Machine-learning estimates, not calculations

ML-r2SCAN+rVV10 predicts that CuPd(110) on a fluorite-structured CdF2(110) substrate (remark: this method failed a lab check: a work of adhesion's change between two substrates) has an interface separation energy of 1.2 J/m². ML-r2SCAN+rVV10 gives TiW(111) [bcc (111)]/Ta2N(0001) a work of separation per unit area of 5.1 J/m². ML-r2SCAN+rVV10 gives Fm-3m PtIn2(111) on P6/mmm FeSn(0001) a work of separation per unit area of 1.9 J/m². ML-r2SCAN+rVV10 predicts that Ti(0001)/TaN(10-10) (P-6m2) has a work of separation per unit area of 4.7 J/m². ML-r2SCAN+rVV10 gives InGaAs2(001) [zincblende (100)]/AgLaOS(102) a work of separation per unit area of 0.9 J/m². ML-r2SCAN+rVV10 gives TiAl(001)/MoC(10-10) a work of separation per unit area of 7 J/m². ML-r2SCAN+rVV10 predicts that ThNi2(10-10)/AgInSe2(101) (remark: this method failed a lab check: work of separation) has a work of separation per unit area of 2.1 J/m². ML-r2SCAN+rVV10 predicts that BaBr2(001)/ThS2(001) has a work of separation per unit area of 0.6 J/m². ML-r2SCAN+rVV10 gives TiSi(110)/Co2Si(001) a work of separation per unit area of 4.2 J/m². ML-r2SCAN+rVV10 gives I-42d ZnSnAs2(100) on P63/mmc CuAlO2(10-10) a work of separation per unit area of 0.7 J/m². ML-r2SCAN+rVV10 predicts that NaHF2(01-12)/BeSiN2(010) has a work of separation per unit area of 1.7 J/m².